Output of a DFT surrogate for materials that may not exist (not simulated directly):

Li2CuO2 (Immm), (103) surface, from the bulk band edges by ML-hybrid DFT (HSE06) → ionization potential 5.48 eV